Approximate values from a learned model for known or invented materials:

1. Y3AsO7 (space group Cmcm, No. 63): ML-HSE predicted VBM–CBM gap 4.6 eV
2. C24H30Ho2O18P6 (space group P-1, No. 2): ML-HSE (remark: 4f levels left out) predicted VBM–CBM gap 4.8 eV
3. La5Ni2Te (space group I4/mcm, No. 140): ML-HSE predicted VBM–CBM gap 0.0 eV
4. Ra2SrMgTa2O9 (space group P3m1, No. 156): ML-HSE predicted VBM–CBM gap 5.0 eV
5. Co2Nb9S6 (space group P-62m, No. 189): ML-HSE predicted VBM–CBM gap 0.0 eV
6. ZnBi2GeTeSe3 (space group Cm): ML-HSE predicted VBM–CBM gap 0.5 eV
7. Al2PuCl8 (space group C2/c, No. 15): ML-HSE predicted VBM–CBM gap 2.5 eV
8. Ga5AlSb5As (space group Pmm2, No. 25): ML-GW (G0W0@HSE06) predicted VBM–CBM gap 1.0 eV
9. In3B3C3Bi (space group R3): ML-HSE predicted VBM–CBM gap 0.0 eV
10. Ac2NSBr (space group Amm2, No. 38): ML-evGW0 predicted VBM–CBM gap 3.1 eV
11. AuSb3N3 (space group P2_1/m, No. 11): ML-HSE predicted VBM–CBM gap 0.0 eV
12. KTa3O8 (space group P2_1/m, No. 11): ML-DD-RSH-CAM with spin-orbit coupling predicted VBM–CBM gap 6.6 eV
13. TiMo(PO4)3 (space group Cc, No. 9): ML-HSE predicted VBM–CBM gap 1.7 eV
14. Pb9Zr5Ge2O32 (space group P1, No. 1): ML-HSE predicted VBM–CBM gap 1.9 eV
15. Ba6Li21Ag8As8N9 (space group P4mm, No. 99): ML-HSE predicted VBM–CBM gap 0.0 eV
16. Ba3Sr3S4O8 (space group Cm, No. 8): ML-HSE predicted VBM–CBM gap 3.9 eV
17. SrY2GeN4 (space group Cmcm, No. 63): ML-HSE predicted VBM–CBM gap 2.0 eV
18. Ti5InS4 (space group R-3m, No. 166): ML-HSE predicted VBM–CBM gap 0.0 eV
19. SrGe4Te5 (space group I4/m, No. 87): ML-HSE predicted VBM–CBM gap 1.1 eV
20. Cs4TeCl2 (space group I4_1/amd, No. 141): ML-DD-r2SCANH with spin-orbit coupling predicted VBM–CBM gap 3.9 eV
21. ZnBeGe2N4 (space group Pc, No. 7): ML-HSE predicted VBM–CBM gap 4.1 eV
22. C17H16N2S (space group P-1, No. 2): ML-HSE predicted VBM–CBM gap 3.4 eV
23. S15H13GeO5 (space group P1, No. 1): ML-HSE predicted VBM–CBM gap 2.0 eV
24. Cs4PdGe2O7 (space group P-1, No. 2): ML-HSE predicted VBM–CBM gap 3.9 eV
25. YCr(PO4)2 (space group P-3m1, No. 164): ML-HSE predicted VBM–CBM gap 4.9 eV
26. SnAsTe (space group P-3m1): ML-HSE predicted VBM–CBM gap 0.0 eV
27. BaV(PO4)2 (space group P2_1/m, No. 11): ML-HSE predicted VBM–CBM gap 3.2 eV
28. GaAcS3 (space group Cmc21): ML-HSE06+D3 predicted VBM–CBM gap 2.8 eV
29. C14H10N2Se (space group C2/c, No. 15): ML-HSE predicted VBM–CBM gap 3.3 eV
30. Ag2Cd2SiSe2S3 (space group C2, No. 5): ML-G0W0 with spin-orbit coupling predicted VBM–CBM gap 2.0 eV
31. CuY4ZnSe8 (space group F-43m, No. 216): ML-G0W0 with spin-orbit coupling predicted VBM–CBM gap 0.7 eV
32. Cs2LaErW4O16 (space group C2/c, No. 15): ML-DD-r2SCANH (remark: 4f levels left out) predicted VBM–CBM gap 6.3 eV